Task: estimate the ML-DFT (r2SCAN) result for tantalum containing dissolved iodine at 700 kelvin.
Answer: free energy of segregation to grain boundaries -1.23 eV

Q: What does ML-DFT (r2SCAN) give for zirconium in hexagonal close-packed cobalt at 700 K?
A: The free energy of segregation to grain boundaries is -0.89 eV.

Q: What does ML-DFT (r2SCAN) give for copper containing dissolved lithium at 650 kelvin?
A: The free energy of segregation to grain boundaries is -0.24 eV.

Task: estimate the ML-DFT (r2SCAN) result for titanium containing dissolved ruthenium at 600 kelvin.
Answer: free energy of segregation to grain boundaries -0.54 eV

Task: estimate the ML-DFT (r2SCAN) result for silver containing dissolved tin at 700 kelvin.
Answer: free energy of segregation to grain boundaries -0.14 eV

Task: estimate the ML-DFT (r2SCAN) result for copper containing dissolved cadmium at 650 kelvin.
Answer: free energy of segregation to grain boundaries -0.50 eV

Q: What does ML-DFT (r2SCAN) give for barium in hexagonal close-packed cobalt at 650 K?
A: The free energy of segregation to grain boundaries is -2.05 eV.

Q: What does ML-DFT (r2SCAN) give for copper containing dissolved gallium at 850 kelvin?
A: The free energy of segregation to grain boundaries is -0.22 eV.

Task: estimate the ML-DFT (r2SCAN) result for K in Au at 500 K.
Answer: free energy of segregation to grain boundaries -1.00 eV

Task: estimate the ML-DFT (r2SCAN) result for copper containing dissolved thallium at 750 kelvin.
Answer: free energy of segregation to grain boundaries -0.73 eV

Task: estimate the ML-DFT (r2SCAN) result for rhodium containing dissolved arsenic at 400 kelvin.
Answer: free energy of segregation to grain boundaries -0.91 eV

Task: estimate the ML-DFT (r2SCAN) result for platinum containing dissolved bromine at 600 kelvin.
Answer: free energy of segregation to grain boundaries -0.99 eV

Task: estimate the ML-DFT (r2SCAN) result for rhodium containing dissolved iodine at 600 kelvin.
Answer: free energy of segregation to grain boundaries -1.32 eV

Task: estimate the ML-DFT (r2SCAN) result for ruthenium containing dissolved indium at 750 kelvin.
Answer: free energy of segregation to grain boundaries -0.73 eV

Q: What does ML-DFT (r2SCAN) give for iridium containing dissolved palladium at 800 kelvin?
A: The free energy of segregation to grain boundaries is -0.33 eV.

Q: What does ML-DFT (r2SCAN) give for ruthenium containing dissolved aluminum at 900 kelvin?
A: The free energy of segregation to grain boundaries is -0.36 eV.

Task: estimate the ML-DFT (r2SCAN) result for molybdenum containing dissolved tellurium at 700 kelvin.
Answer: free energy of segregation to grain boundaries -1.34 eV

Q: What does ML-DFT (r2SCAN) give for copper containing dissolved manganese at 450 kelvin?
A: The free energy of segregation to grain boundaries is -0.24 eV.

Q: What does ML-DFT (r2SCAN) give for iridium containing dissolved niobium at 900 kelvin?
A: The free energy of segregation to grain boundaries is -0.31 eV.

Q: What does ML-DFT (r2SCAN) give for titanium containing dissolved platinum at 400 kelvin?
A: The free energy of segregation to grain boundaries is -0.44 eV.

Q: What does ML-DFT (r2SCAN) give for copper containing dissolved indium at 500 kelvin?
A: The free energy of segregation to grain boundaries is -0.56 eV.

Task: estimate the ML-DFT (r2SCAN) result for ruthenium containing dissolved thallium at 550 kelvin.
Answer: free energy of segregation to grain boundaries -0.97 eV

Task: estimate the ML-DFT (r2SCAN) result for ruthenium containing dissolved lanthanum at 900 kelvin.
Answer: free energy of segregation to grain boundaries -1.58 eV

Q: What does ML-DFT (r2SCAN) give for silver containing dissolved strontium at 400 kelvin?
A: The free energy of segregation to grain boundaries is -0.99 eV.

Task: estimate the ML-DFT (r2SCAN) result for ruthenium containing dissolved zirconium at 700 kelvin.
Answer: free energy of segregation to grain boundaries -0.62 eV

Task: estimate the ML-DFT (r2SCAN) result for Hg in Ni at 650 K.
Answer: free energy of segregation to grain boundaries -0.80 eV

Task: estimate the ML-DFT (r2SCAN) result for Na in Ru at 550 K.
Answer: free energy of segregation to grain boundaries -0.95 eV

Q: What does ML-DFT (r2SCAN) give for copper containing dissolved rhodium at 700 kelvin?
A: The free energy of segregation to grain boundaries is -0.13 eV.

Q: What does ML-DFT (r2SCAN) give for tungsten containing dissolved sulfur at 600 kelvin?
A: The free energy of segregation to grain boundaries is -2.93 eV.

Q: What does ML-DFT (r2SCAN) give for aluminum containing dissolved carbon at 800 kelvin?
A: The free energy of segregation to grain boundaries is -0.45 eV.

Q: What does ML-DFT (r2SCAN) give for titanium containing dissolved antimony at 500 kelvin?
A: The free energy of segregation to grain boundaries is -0.32 eV.